These calculated values have been blurred a little, so none is exact

approximate HSE06 gives Cl on C's site next to Mg on Si's site in 4H-SiC a reaction energy gain for Cl_C(+1) + Mg_Si(-2) → Cl_C–Mg_Si(-1) of 2.53 eV.
approximate HSE06 predicts that Ta on Hf's site next to Y on Hf's site in HfO2 (Pca21) has an energy gain upon Ta_Hf(+1) + Y_Hf(0) → Ta_Hf–Y_Hf(+1) of 0.4 eV.
approximate HSE06 gives the O interstitial with substitutional Ga on the Al site as its nearest neighbour in alpha-Al2O3 (R-3c) (remark: some electrons of Ga_Al–O_i(-4) may be the host's own; Ga_Al–O_i(-4) may not be converged; some electrons of Ga_Al(-2) may be the host's own) a binding energy (attraction positive) for Ga_Al(-2) + O_i(-2) → Ga_Al–O_i(-4) of 0.13 eV.
approximate HSE06 gives a nearest-neighbor pair of Cd substituting for Ga and C on the Ga site in wurtzite GaN (P63mc) a charge-conserving binding energy for C_Ga(+1) + Cd_Ga(-1) → C_Ga–Cd_Ga(0) of 0.9 eV.
approximate HSE06 predicts that a complex of the La-on-Zr substitution and substitutional Ti on the Zr site at nearest-neighbour separation in monoclinic ZrO2 (P21/c) (remark: the host may rearrange around La_Zr–Ti_Zr(+1)) has a binding energy (positive if they attract) (La_Zr(0) + Ti_Zr(+1) → La_Zr–Ti_Zr(+1)) of 0.92 eV.